Surrogate-model predictions

Crystal, Method, Remark, Result
Pt3Sn(111) on Sn-ended Zr2SnC(0001) (211 MAX structure), surrogate r2SCAN+rVV10, "this method has passed no lab check, and failed one on pairs that react", work of separation (WoS) 2.7 J/m²
SrCl2(111)/HfPdSn(110), surrogate r2SCAN+rVV10, -, work of interfacial separation 0.8 J/m²
PdAs2(100)/FeAl3Si2(001), surrogate r2SCAN+rVV10, -, work of interfacial separation 2.4 J/m²
LuRh2(111)/Tc(10-11), surrogate r2SCAN+rVV10, -, work of interfacial separation 4.9 J/m²
Mn2Au(001)/YCrO3(100), surrogate r2SCAN+rVV10, this method failed a lab check: work of separation, work of interfacial separation 2.1 J/m²
Nb3S4(10-10)/YGa2(10-11), surrogate r2SCAN+rVV10, -, work of interfacial separation 1.5 J/m²
Ti3Al(10-10)/Si2N2O(100), surrogate r2SCAN+rVV10, this method failed a lab check: work of separation, work of interfacial separation 4.2 J/m²
Zr3Te(100)/PaAs2(001), surrogate r2SCAN+rVV10, -, work of interfacial separation 2.1 J/m²
Fm-3m ZrC(100) on P-421m BaSe3(001), surrogate r2SCAN+rVV10, this method failed a lab check: work of separation, work of interfacial separation 1.1 J/m²
rhombohedral Ga2O3(0001)/Sr4P2O(101), surrogate r2SCAN+rVV10, -, work of interfacial separation 2.1 J/m²
Bi2SiO5(110)/GeF2(100), surrogate r2SCAN+rVV10, -, work of interfacial separation 1 J/m²
CaO(100)/Rh2S3(100), surrogate r2SCAN+rVV10, -, work of interfacial separation 0.7 J/m²
Bi2Ir2O7(111)/Cu2GeTe3(101), surrogate r2SCAN+rVV10, -, work of interfacial separation 1.5 J/m²
MgCl2(0001)/PbF2(111), surrogate r2SCAN+rVV10, -, work of interfacial separation 0.2 J/m²
I4/mmm In(001) on I4/mmm Mn2Au(110), surrogate r2SCAN+rVV10, -, work of interfacial separation 1.7 J/m²
CaO2(001)/BaMg2Sb2(10-11), surrogate r2SCAN+rVV10, -, work of interfacial separation 0.6 J/m²